Machine-learning estimates, not calculations

crystal & space group & case & functional & result \\
\hline
monoclinic HfO2 & P21/c & nearest-neighbor pair of tungsten on the hafnium site and tellurium in place of one oxygen atom & ML-HSE06 & binding energy in the neutral charge state 0.87 eV \\
4H-SiC & P63mc & first-neighbour pair formed by substitutional Ga on the Si site and a single Nb atom replacing Si & ML-estimated HSE06 & binding energy for all-neutral constituents 2.2 eV \\